Estimates, from a fitted model

# ML-estimated atomic volume [Å³ per atom]; ML-estimated Debye characteristic temperature [K]; ML-estimated formation enthalpy [eV/atom]
monoclinic MnH5C3O2Cl3 [No. 15]: 14.0 249 -0.74
Mo4VCs6O18: 19.6 216 -2.25
KRbF2: 21 273 -2.91
Cs6SnCl8: 39 127 -2.02
Mg5Lu: 24 305 -0.04
GaInPr: 25 256 -0.66
Au3Bi5Ca2: 27 133 -0.42
SeV2H6C2O12: 10.2 374 -1.45
hexagonal Pb4Mn3B3CO15 [No. 173]: 12.5 314 -1.96
Ni6La5Ge11: 18.6 338 -0.76
ZnLaCsSe3: 32 165 -1.66
Sb0.85Al0.15: 30 205 -0.08
NaBa3Te2O9: 14.3 369 -2.32
SrCSNF: 17.1 283 -1.69
Se3Cl2: 29 141 -0.25
La2Mn2C10Br2O11: 17.1 280 -1.40